These calculated values have been blurred a little, so none is exact

- h-BN, O on N's site next to interstitial H: approximate HSE06 binding energy evaluated at mid-gap 1.82 eV
- corundum (Al2O3), 1NN complex of the Ga-on-Al substitution with Ca on the Al sublattice: approximate HSE06 binding energy in the neutral charge state -0.41 eV
- α-quartz SiO2 (P3221), F on O's site next to Hf on Si's site: approximate HSE06 binding energy at E_F = mid-gap 1.03 eV
- Si-I, 1NN complex of the B_Si substitutional defect with a single Sn atom replacing Si: approximate HSE06 binding energy (positive if they attract) (Fermi level at the conduction band's bottom) 0 eV
- diamond (C), single C vacancy directly beside Be on the C sublattice: approximate HSE06 neutral binding energy 5.29 eV
- β-Si3N4, single C atom replacing Si in the first coordination shell of the Ti_Si substitutional defect: approximate HSE06 fixed-charge binding energy for C_Si(0) + Ti_Si(-1) → C_Si–Ti_Si(-1) 0.62 eV
- 4H-SiC, complex of an O_C substitution and a carbon vacancy: approximate HSE06 binding energy for all-neutral constituents 2.87 eV
- wurtzite GaN, Sc on Ga's site next to a vacancy of N: approximate HSE06 neutral-state association energy 0.08 eV
- antiferrodistortive SrTiO3, Al-on-Ti substitution in the first coordination shell of Na substituting for Sr: approximate HSE06 (remark: sensitive to the host's soft mode; the perfect host can distort, which the reference lacks; the host may rearrange around Al_Ti–Na_Sr(0)) binding energy, neutral complex from neutral partners 1.05 eV
- wurtzite ZnO, indium atom occupying a zinc site next to a hydrogen interstitial: approximate HSE06 defect-pair binding energy for In_Zn(+1) + H_i(+1) → In_Zn–H_i(+2) -0.18 eV
- polar orthorhombic HfO2, Si in place of one Hf atom next to a H_i interstitial: approximate HSE06 binding energy (positive if they attract) (Si_Hf(0) + H_i(+1) → Si_Hf–H_i(+1)) 0.39 eV
- quartz-type GeO2, N_O-P_Ge complex: approximate HSE06 (remark: the host may rearrange around P_Ge(-1)) binding energy when E_F lies at the conduction band's bottom 1.18 eV